These calculated values have been blurred a little, so none is exact.

For the n-SBH change for substitutional B on Si site 1 of plane 4, with 4 Si nearest neighbors, in sample 5 of an amorphous Ti0.50Si0.50 contact to Si, the approximate r²SCAN (Ansatz, on VASP's structure, k points: 4) value is 0.6 eV.
The Gibbs free energy of grain boundary segregation obtained with approximate DFT (r2SCAN) for the W host with Bi solute at T = 600 K is about -2.5 eV.
Entry for WTeSe/Bi2Se3 bilayer (remark: unreliable, as it has next to no gap): approximate r²SCAN+rVV10 with HSE06 band edges conduction-band offset (WTeSe minus Bi2Se3) = 1.48 eV.
Turning to an InxAl1−xSb (x = 0.25)/In0.125Al0.3125Ga0.5625Sb heterostructure (substrate: GaSb(001)), the approximate HSE06 + SOC conduction-band offset (In0.125Al0.3125Ga0.5625Sb minus In0.25Al0.75Sb) amounts to about -0.28 eV.
Based on approximate hybrid DFT (HSE06), the energy of the highest-lying transition state in which the impurity atom moves for migration of the Sn(Si)–V(Si) pair in 3C-SiC (charge state +1, unpaired electrons: 1) is estimated at about 6.80 eV.
With exchange and correlation described by approximate DFT (r2SCAN), the charge-state transition level (4+/6+) referenced to the VBM for the Zr–S complex (Zr(Hf)–S(O)) in monoclinic HfO2 (P2_1/c, no. 14) (remark: S_O–Zr_Hf(+6) has rearranged away from the named sites; S_O–Zr_Hf(+6) may not be converged) is -0.4 eV.
In the approximate hybrid DFT (HSE06) description of Ge hopping between interstitial positions in zinc-blende BN (charge state +2), the energy barrier for three-dimensional migration is about 4.7 eV.
Using approximate r²SCAN+rVV10 with HSE06 band edges, we find that the valence-band offset (Sb2S3 minus Sr2Ta2O7) for Pnma Sb2S3(100) on Cmcm Sr2Ta2O7(010) is 1.48 eV.
Using approximate DFT (r2SCAN), we find that the pair binding energy (Si(Hf)′ + Y(Hf)′ -> (Si(Hf)–Y(Hf))′′, > 0 is attractive) for the Y–Si complex (Y(Hf)–Si(Hf)) in monoclinic HfO2 (P2_1/c, no. 14) (remark: some electrons of Si_Hf–Y_Hf(-2) may be the host's own) is -0.13 eV.
The table lists the approximate DFT (r2SCAN) pair binding energy (Mg(Ga)′ + V(Ga)′ -> (Mg(Ga)–V(Ga))′′, > 0 is attractive) for Mg on Ga's site next to a vacancy of Ga in beta-Ga2O3 (C2/m) (remark: Mg_Ga–v_Ga can rearrange into a lower defect; v_Ga can rearrange into a lower defect) as -0.4 eV.
The approximate DFT (r2SCAN) value of the unrelaxed interfacial separation energy per unit area for a largely disordered AgBa/amorphous ZrO2 stack (remark: a learned potential made the glass) is 2.47 J/m^2.
Estimated energy of the highest-lying transition state in which the impurity atom moves for S migration by the vacancy mechanism in TiO2 (P42/mnm, rutile, on O's site, paired with a vacancy of O, charge +2) (approximate hybrid DFT (HSE06)): about 0.38 eV.
System: interstitial H next to interstitial H in HfZrO4 (Pc, an ordered alloy); functional: approximate DFT (r2SCAN); metastable charge-state transition level (0/+) referenced to the VBM: 1.98 eV.
